## Yb/c-BN(110) Schottky contact
ML-r2SCAN results
interface energy: 2.48 J/m²